Surrogate-model predictions (not calculations)

compound	symmetry	theory	σ_abs/V for a small spherical nanoparticle in water at λ = 700–1350 nm [μm²/μm³]
SnSb₅Te₄	I4/mmm, No. 139	ML-r2SCAN	1.34